Estimated by a model fitted to DFT

formula	space group	system	functional	remark	result
cubic AlAs	-	Nb_Al substitutional defect and a single N atom replacing As on neighbouring sites	estimated HSE06	-	stabilization energy of the pair in N_As(0) + Nb_Al(0) → N_As–Nb_Al(0) 0.62 eV
alpha-Al2O3	R-3c	Cd_Al-Be_i complex	ML-predicted HSE06	-	fixed-charge binding energy for Cd_Al(-1) + Be_i(+2) → Cd_Al–Be_i(+1) 1.26 eV
alpha-quartz SiO2	P3221	Br_O-Zr_Si complex	surrogate HSE06	-	equilibrium binding energy at the conduction band's bottom 0.58 eV
polar orthorhombic HfO2	-	W on the Hf sublattice as a nearest neighbour of the Sn-on-Hf substitution	estimated HSE06	shallow levels aren't counted	+1/0 charge-state transition energy above the VBM 3.51 eV
germanium	-	one Fe atom in an interstitial position as a nearest neighbour of an extra Ni atom between lattice sites	ML-HSE06	-	stabilization energy of the pair in Fe_i(0) + Ni_i(0) → Fe_i–Ni_i(0) 0.22 eV
silicon	-	1NN complex of Bi at a site normally held by Si with interstitial Fe	ML-estimated HSE06	-	energy gain upon Bi_Si(+1) + Fe_i(0) → Bi_Si–Fe_i(+1) 0.03 eV
zinc-blende GaP	-	interstitially diffusing N carrying total charge -1	estimated HSE06	-	migration barrier 1.61 eV
hexagonal La2O3	-	Hf_La substitution beside C substituting for La	ML-HSE06	-	charge-conserving binding energy for C_La(-3) + Hf_La(+1) → C_La–Hf_La(-2) 0.98 eV
wurtzite BeO	P63mc	lithium at a beryllium site next to the beryllium vacancy	surrogate HSE06	shallow levels aren't counted	thermodynamic -1/-2 level above the valence band 2.61 eV
wurtzite AlN	-	nearest-neighbor pair of tellurium replacing a nitrogen atom and an arsenic atom occupying a nitrogen site	ML-HSE06	-	binding energy of the neutral pair 0.31 eV
HfSiO4	I41/amd	nearest-neighbor pair of a W_Hf substitution and P replacing an O atom	estimated HSE06	-	charge-neutral pair binding energy 2.42 eV
SiC	-	I(i)^+3, 3C	ML-HSE06	-	migration barrier 3.17 eV
zinc-blende SiGe	-	interstitial Li beside a vacancy on the Si site, an ordered alloy	surrogate HSE06	shallow levels aren't counted	distance of the 0/-1 level below the conduction band 0.72 eV
baddeleyite (ZrO2)	-	Ga on Zr's site next to a vacancy of Zr	surrogate HSE06	shallow levels aren't counted	-1/-3 ionization level above the VBM 2.08 eV
zinc-blende GaAs	-	Sr on Ga's site next to Zn on Ga's site	ML-predicted HSE06	-	defect-pair binding energy for Sr_Ga(+1) + Zn_Ga(-1) → Sr_Ga–Zn_Ga(0) 0.41 eV
alpha-SnO	-	Ga_Sn-W_Sn complex	surrogate HSE06	-	binding energy (positive if they attract) (Fermi level at mid-gap) 0.54 eV
CuAu-I ordered InGaAs2	-	C interstitial beside Al on the Ga site, an ordered alloy	ML-predicted HSE06	shallow levels aren't counted	transition level above valence band (+2/0) 0.21 eV
h-BN	-	C substituting for B immediately neighbouring La at a site normally held by B	ML-estimated HSE06	shallow levels aren't counted	0/-1 charge-state transition energy above the VBM 4.81 eV
TiN	-	Ni_N + V_N complex, rock-salt	surrogate r2SCAN	-	activation energy for migration 3.54 eV
wurtzite ZnO	-	Re on Zn's site next to interstitial Ni	ML-estimated HSE06	-	binding energy (positive if they attract) (Re_Zn(+1) + Ni_i(0) → Re_Zn–Ni_i(+1)) 0.25 eV
cubic Sc2O3	Ia-3	C substituting for Sc paired with a Fe_i interstitial	estimated HSE06	-	neutral-state association energy 2.81 eV
GeO2	P3121	C migration by the vacancy mechanism, α-quartz, on O's site, paired with a vacancy of O, charge -2	ML-estimated HSE06	-	migration barrier 3.54 eV
tetragonal SrTiO3	-	Fe_Ti-Ge_Ti pair	ML-HSE06	shallow levels aren't counted	transition level above valence band (+1/-1) 0.89 eV
diamond	-	1NN complex of O on the C sublattice with the Li_i defect	ML-HSE06	shallow levels aren't counted	0/-1 level, VBM-referenced 3.36 eV